# Output of a DFT surrogate for known or invented materials

When Si0.8125Ge0.0625Sn0.125/Si0.46875Ge0.53125 on Si0.5625Ge0.4375(001) is calculated with ML-HSE06 + spin-orbit coupling (remark: this method failed a lab check), the valence band step from Si$_{0.46875}$Ge$_{0.53125}$ to Si$_{0.8125}$Ge$_{0.0625}$Sn$_{0.125}$ is 0.00 eV.